# Machine-learning estimates for materials that may not exist (not calculations)

Calculations on VB in contact with Si(110), with Sc segregated at the interface with ML-r²SCAN with HSE06 band edges (remark: this method failed a lab check) yield an n-SBH of 0.38 eV.
With ML-r²SCAN+rVV10, we obtain for AgSnBiO<sub>3</sub>F(OH) (2L) (remark: this method failed a lab check) a work of adhesion of 0.562 J/m^2.
With ML-r²SCAN+rVV10, we obtain for Ga2Te3 (R3m) (at 300 K) a κ<sub>lat</sub> without phonon-isotope scattering of 3.5 W/(m·K).
Calculations on amorphous 71SiO<sub>2</sub>–17.4Sc<sub>2</sub>O<sub>3</sub>–11.6Al<sub>2</sub>O<sub>3</sub> (mol%) with ML-HSE06 (remark: a learned potential made the glass) yield an estimated E<sub>g</sub> (with band tails) of 5.62 eV.